Crystal; Symmetry; System; Theory; Remark; Result
Fe₅Ge₂P; I4/mcm; neutral P vacancy, phosphorus-rich environment; ML-r2SCAN; -; formation enthalpy 1.81 eV
Ba₂MoO₅ (010); P1; from the bulk band edges; ML-r2SCAN; -; IP 5.20 eV
Rb2CdZn2O4; C2/m; interstitial Zn, in the growth that favours it most; ML-r2SCAN with HSE06 band edges; further charges may be stable; defect formation enthalpy with the Fermi energy at midgap 1.32 eV
In0.8125Ga0.1875P/In0.125Al0.875As0.8125Sb0.1875 on InP(001); -; -; ML-HSE06+SOC; this method failed a lab check; valence band offset of In₀.₈₁₂₅Ga₀.₁₈₇₅P with respect to In₀.₁₂₅Al₀.₈₇₅As₀.₈₁₂₅Sb₀.₁₈₇₅ -0.21 eV
GaAs0.3125Sb0.6875/In0.4375Al0.0625Ga0.5As on GaSb(001); -; -; ML-HSE06+SOC; this method failed a lab check; valence band offset of GaAs₀.₃₁₂₅Sb₀.₆₈₇₅ with respect to In₀.₄₃₇₅Al₀.₀₆₂₅Ga₀.₅As 0.35 eV
HfTiSn4; P6/mmm; (10-13) surface; ML-r2SCAN; -; work function Φ 4.20 eV
Ag₂SiS₃(001) [P2₁/c]/BP(110) [F4̄3m] interface, coincidence cell 2; -; -; ML-r2SCAN+rVV10; this method failed a lab check; interface separation energy 0.66 J/m^2
a-Ga₀.₆Sn₀.₄O₀.₇₉N₀.₃₄–single-layer WSe₂ interface; -; -; ML-r2SCAN with hybrid band edges; "a learned potential made the glass; this method failed a lab check"; CBO (Ga₀.₆Sn₀.₄O₀.₇₉N₀.₃₄ minus WSe₂) -0.55 eV
Sc10Ni5Mo3O36; C2/m; -; ML-r2SCAN, quasi-harmonic to first order; -; αV/3 at 300 K (r2SCAN) 6.6 10⁻⁶/K
In₀.₃₇₅Al₀.₃₇₅Ga₀.₂₅P/Hg₀.₆₈₇₅Zn₀.₃₁₂₅S (substrate: InP(001)); -; -; ML-HSE06+SOC; this method failed a lab check; conduction band offset of Hg₀.₆₈₇₅Zn₀.₃₁₂₅S with respect to In₀.₃₇₅Al₀.₃₇₅Ga₀.₂₅P -1.03 eV
amorphous Mg41Si33Al26 oxide; -; -; ML-r2SCAN; a learned potential made the glass; energy of formation -2.98 eV atom⁻¹
Cs₃Rb₂₁Ge₂₈Pd₂Au₇; I4̄m2; -; ML-r2SCAN; -; predicted electronic band gap 0.00 eV
Bi₂CoO₆ (111); P4₂/mnm; -; ML-r2SCAN; -; work function Φ 6.02 eV
BeAlSiO₄(OH); P2₁/c; -; ML-r2SCAN; without LO-TO splitting; highest phonon wavenumber at q = 0 (without LO–TO splitting) 3518 cm^-1
a-Al₂O₃ with a largely disordered Cd overlayer; -; -; ML-r2SCAN; a learned potential made the glass; work per unit area to separate the interface without relaxation 0.56 J/m^2
Ba₃SrO₄; Cmmm; Au-for-O substitution, under the most favorable growth conditions for the defect; ML-r2SCAN with HSE06 band edges; further charges may be stable; defect formation enthalpy with the Fermi energy at midgap 2.43 eV
Pb3PtO8; R-3m; -; ML-r2SCAN+U+rVV10; without LO-TO splitting; highest phonon wavenumber at q = 0 (without LO–TO splitting) 593 cm^-1
SrCo₂O₃ (100); Pmmn; from the bulk band edges; ML-HSE06; -; IP 4.55 eV
A15 Nb₃Bi (210); -; -; ML-r2SCAN; -; work function Φ 4.00 eV
Au; Fm-3m; dilute Ag solute; ML-r2SCAN; -; solution enthalpy referenced to the pure solute element -0.20 eV
β-In₀.₂₅Ga₁.₇₅O₃/β-AlIn₀.₅Ga₀.₅O₃ (substrate: β-Al₀.₅In₀.₅GaO₃(001)); -; -; an ML model of a dielectric-dependent hybrid+SOC; this method failed a lab check; conduction band offset of β-AlIn₀.₅Ga₀.₅O₃ with respect to β-In₀.₂₅Ga₁.₇₅O₃ 0.32 eV
K3LaCePuSe6; C2/m; (001) surface, from the bulk band edges; ML-HSE06; -; IP 2.61 eV
PdBi₂/single-layer PdSe₂ contact; -; -; ML-r2SCAN+rVV10; -; energy per unit area to separate the interface into unrelaxed slabs 0.44 J/m^2
BiMnCr₂O₈; Cmmm; -; ML-r2SCAN+U; -; shear modulus of elasticity 102 GPa
CaPdSi2; Pmma; -; ML-r2SCAN; without LO-TO splitting; highest phonon wavenumber at q = 0 (without LO–TO splitting) 392 cm^-1
ScSbO₄; P2/c; Sb self-interstitial; ML-r2SCAN with HSE06 band edges; further charges may be stable; (+/0) charge transition level above the VBM 4.16 eV
Ni(111)/diamond-structured C(111) interface; -; -; ML-r2SCAN+rVV10; this method failed a lab check; work of interfacial separation per unit area 2.26 J/m^2
Ca₂AgP₂HO₈ (101̄2); P6₃/mmc; from the bulk band edges; ML-HSE06; -; IP 7.03 eV
niocalite (Ca₇NbSi₄O₁₇F); -; Rh-for-Si substitution; ML-DD-RSH-CAM; further charges may be stable; (0/-) charge transition level above the VBM 4.38 eV
ScBiTe3; P3m1; Te migration by the vacancy mechanism, charge: 2, path: the easiest; ML-r2SCAN on a learned potential's paths; -; activation energy for migration 1.28 eV
Al(111)/Sc₂O₃(110) interface; -; -; ML-r2SCAN+rVV10 with HSE06 band edges; -; electron Schottky barrier 1.45 eV
melt-quenched amorphous Si₀.₇₁Y₀.₂₉O₀.₅₃₈N₀.₈₇₈; -; -; ML-r2SCAN; a learned potential made the glass; zero-frequency dielectric constant 11.6